In₀.₁₈₇₅Ga₀.₈₁₂₅As₀.₉₃₇₅P₀.₀₆₂₅/GaAs₁₋ₓPₓ (x = 0.5625) (substrate: GaAs(001)) was studied in ML-HSE06+SOC (remark: this method failed a lab check), where its electron barrier from the first layer into the second equals 0.4 eV. GaAs0.0625Sb0.9375/Hg0.125Mg0.875S0.625Te0.375 on InP(001) was studied in ML-HSE06+SOC (remark: this method failed a lab check), where its electron barrier from the first layer into the second equals -0.1 eV. Within ML-HSE06+SOC, InₓGa₁₋ₓAs (x = 0.9375)/AlₓGa₁₋ₓSb (x = 0.5) (substrate: In₀.₆₂₅Al₀.₃₇₅As(001)) (remark: this method failed a lab check) is found to have an electron barrier from the first layer into the second of 1.1 eV. Within ML-HSE06+SOC, InₓGa₁₋ₓAs (x = 0.6875)/HgₓMg₁₋ₓSe (x = 0.125) (substrate: Al₀.₅Ga₀.₅Sb(001)) (remark: this method failed a lab check) is found to have an electron barrier from the first layer into the second of 0.9 eV. GaSb/Al0.125Ga0.875Sb on In0.81Al0.19As(001) was studied in ML-HSE06+SOC (remark: this method failed a lab check), where its electron barrier from the first layer into the second equals 0.1 eV. Within ML-HSE06+SOC, InP/AlₓGa₁₋ₓAs (x = 0.375) (substrate: In₀.₈₇₅Al₀.₁₂₅P(001)) (remark: this method failed a lab check) is found to have an electron barrier from the first layer into the second of 0.3 eV. Within ML-HSE06+SOC, HgₓMg₁₋ₓS (x = 0.1875)/Si₁₋ₓGeₓ (x = 0.625) (substrate: GaAs(001)) (remark: this method failed a lab check) is found to have an electron barrier from the first layer into the second of 0.1 eV. In₀.₀₆₂₅Al₀.₄₃₇₅Ga₀.₅N/AlₓGa₁₋ₓN (x = 0.6875) (substrate: GaN(0001)) was studied in ML-HSE06+SOC (remark: this method failed a lab check), where its electron barrier from the first layer into the second equals 0.5 eV. In₀.₃₇₅Al₀.₆₂₅As₀.₂₅Sb₀.₇₅/InAs (substrate: In₀.₁₂₅Al₀.₈₇₅Sb(001)) was studied in ML-HSE06+SOC (remark: this method failed a lab check), where its electron barrier from the first layer into the second equals -1.2 eV. In₀.₃₇₅Ga₀.₆₂₅As₀.₈₇₅Sb₀.₁₂₅/In₀.₈₇₅Al₀.₁₂₅As₀.₇₅P₀.₂₅ (substrate: InP(001)) was studied in ML-HSE06+SOC (remark: this method failed a lab check), where its electron barrier from the first layer into the second equals 0.1 eV. InP/Zn₀.₂₅Cd₀.₃₁₂₅Mg₀.₄₃₇₅Se (substrate: InP(110)) was studied in ML-HSE06+SOC (remark: this method failed a lab check), where its electron barrier from the first layer into the second equals 0.3 eV. Al₀.₃₇₅Ga₀.₆₂₅As₀.₄₃₇₅P₀.₅₆₂₅/AlₓGa₁₋ₓAs (x = 0.375) (substrate: Al₀.₇₅Ga₀.₂₅As(001)) was studied in ML-HSE06+SOC (remark: this method failed a lab check), where its electron barrier from the first layer into the second equals 0.2 eV. Within ML-HSE06+SOC, InₓGa₁₋ₓAs (x = 0.5625)/In₀.₇₅Al₀.₂₅As₀.₅P₀.₅ (substrate: InP(001)) (remark: this method failed a lab check) is found to have an electron barrier from the first layer into the second of 0.4 eV. In₀.₉₃₇₅Ga₀.₀₆₂₅As₀.₃₇₅P₀.₆₂₅/Zn₀.₃₁₂₅Cd₀.₆₈₇₅Se₀.₉₃₇₅Te₀.₀₆₂₅ (substrate: GaSb(110)) was studied in ML-HSE06+SOC (remark: this method failed a lab check), where its electron barrier from the first layer into the second equals 0.2 eV. Within ML-HSE06+SOC, AlAs0.1875P0.8125/Al0.25Ga0.75As0.3125P0.6875 on GaP(110) (remark: this method failed a lab check) is found to have an electron barrier from the first layer into the second of 0.4 eV. Within ML-HSE06+SOC, In₀.₃₇₅Ga₀.₆₂₅As₀.₈₇₅Sb₀.₁₂₅/In₀.₉₃₇₅Al₀.₀₆₂₅As₀.₃₁₂₅P₀.₆₈₇₅ (substrate: InP(110)) (remark: this method failed a lab check) is found to have an electron barrier from the first layer into the second of 0.2 eV.